Estimates, from a fitted model

# ML-estimated polycrystalline bulk modulus [GPa]; ML-estimated mean atomic volume [Å^3]; ML-estimated highest phonon frequency [cm⁻¹]
Na3Y4Cr3Ge6O24 is 119, 12.11, 850
potassium osmate is 54, 15.51, 770
Eu5Ir2 is 33.7, 31.2, 130
KNiTe₃V is 26.9, 26.7, 270
AlLa₀.₉₉₅Co₀.₀₀₅O₃ is 192, 10.89, 750
MnNi₂O₄ is 175, 9.85, 650
Ti₀.₇₇Zr₀.₂₃ is 97, 18.88, 230
NiAs0.98P0.02 is 120, 14.12, 300
Rh6Pd is 255, 13.91, 240
BeLiBr3 is 15.5, 24.7, 560
Nd3IO8 [P21/c] is 131, 14.25, 710
Cu₂NiO₂P₂Sr₂ is 83, 15.25, 520
KP3 is 14.5, 26.6, 600
Cu₂W is 205, 13.04, 260
La₄N₂OSe₂ is 74, 22.5, 550
Ru₀.₈Ir₀.₂O₂ is 283, 10.52, 740
B₆Cr₃Pr₂ is 157, 11.74, 780
NaO₈Sc₄Y is 151, 12.07, 720
CaIn₅ is 41.0, 26.5, 160
MoO₂S is 30.1, 16.61, 900
In₂PbTe₄ is 24.8, 33.6, 160